- amorphous Al76La24 oxynitride with 20% N: ML-r2SCAN+rVV10 (remark: a learned potential made the glass) mass density 4.13 g cm⁻³